Estimated by a model fitted to DFT

compound; theory; remark; work per unit area to separate the interface into two free surfaces [J m⁻²]
Cmcm KCuO2(110) on Cmc21 Ag2GeS3(100); ML-r²SCAN+rVV10; -; 0.35
hexagonal SrPd₅(112̄1)/tetragonal magnesium germanium arsenide (110) interface; ML-r²SCAN+rVV10; this method failed a lab check: work of separation; 2.18
tetragonal molybdenum disilicide (001)/cubic SmRh(100) interface; ML-r²SCAN+rVV10; -; 4.68
cubic potassium chloride (100)/gallium selenide (0001) [P6̄m2] interface; ML-r²SCAN+rVV10; -; 0.2
cubic SrMg(110)/rhombohedral aluminum fluoride (101̄4) interface; ML-r²SCAN+rVV10; this method failed a lab check: work of separation; 1.06
cubic niobium(110)/hexagonal trititanium aluminide (202̄1) interface; ML-r²SCAN+rVV10; -; 4
orthorhombic cesium lead bromide (010)/orthorhombic strontium zirconate (010) interface; ML-r²SCAN+rVV10; -; 0.97
P4/mmm CoPt(100) on Pm-3m RbGeI3(110); ML-r²SCAN+rVV10; this method failed a lab check: work of separation; 1.57